Formula & Space group & Theory & Predicted bandgap [eV] \\
\hline
La3MoWO2 (lanthanum molybdenum tungsten oxide) & Imm2 & ML-DFT-r2SCAN & 0.00 \\
CaAg2Sb2 (calcium silver antimonide) & P4/mmm & ML-DFT-r2SCAN & 0.00 \\